# Predictions of a model fitted to DFT for real and hypothetical materials (not first-principles results)

YIrSi (P21/c); ML-r2SCAN; interband ε2 (1 eV) 25.4
PbMgAsO4 (P-1); ML-r2SCAN; strongest infrared line 724 cm-1
Pd4Cu2Zn3 (P-3m1); ML-r2SCAN; sunlight absorbed by an opaque piece 31.6 %
Al$_{3}$Co$_{5}$Mn$_{2}$ (R-3m, No. 166); ML-r2SCAN; largest spin moment within a sphere 3.15 μB
As$_{2}$GeSc$_{4}$Se (Pmmm, No. 47); ML-r2SCAN; least unscreened plasma energy over polarisations 2.23 eV
InAs/InAs0.0625P0.9375 on InP0.75Sb0.25(001); ML-HSE06 + SOC; estimated first layer's gap 0.307 eV
In$_{2}$Nb$_{8}$Rh (C2/m, No. 12); ML-r2SCAN; permittivity at 633 nm (ε1) -2.7
Al$_{8}$Hf$_{4}$ScZn$_{2}$ (Cm, No. 8); ML-r2SCAN; reflectance (450 nm) 52.7 %
potassium yttrium double sulfate (KY(SO$_{4}$)$_{2}$) (P-1, No. 2); ML-r2SCAN; electron Frohlich coupling 9.6
Ba$_{7}$Cu$_{4}$La$_{16}$O$_{40}$PbPt$_{4}$ (P1, No. 1); ML-r2SCAN+U; volume 15.6 Å³/atom
As$_{2}$CaSrZn (Cmc2$_{1}$, No. 36); ML-r2SCAN + SOC; valence spin splitting 7.41 meV
BaMoZnZr (P4mm, No. 99); ML-r2SCAN; elastic constant (C33) 83 GPa
KLa2TaO6 (P21/c); ML-r2SCAN; reflectance below the gap 0.109
CuNiRhV (P-31m, No. 162); ML-r2SCAN; interband ε2 (1 eV) 52.4
Ba$_{2}$MgO$_{3}$ (Pnma, No. 62); ML-HSE06; estimated least direct gap 4.47 eV
Ag$_{3}$Ba$_{2}$Ge$_{4}$Lu (P-4m2, No. 115); ML-r2SCAN; sunlight absorbed by an opaque piece 47.2 %